Surrogate-model predictions

{"formula": "I-42m Cu2HgGeS4(110) on P21/m HfSe3(10-1)", "xc": "estimated r2SCAN+rVV10", "ideal work of separation [J m⁻²]": 0.42}
{"formula": "fcc copper(110)/B2 ErMg(110) interface", "xc": "estimated r2SCAN+rVV10", "ideal work of separation [J m⁻²]": 2.89}
{"formula": "Fm-3m Pb(100) on Pm-3m YPt3(100)", "xc": "estimated r2SCAN+rVV10", "ideal work of separation [J m⁻²]": 2.77}
{"formula": "hexagonal gallium nitride (11-20)/Ruddlesden-Popper Ca3Ti2O7(100) interface", "xc": "estimated r2SCAN+rVV10", "ideal work of separation [J m⁻²]": 2.35}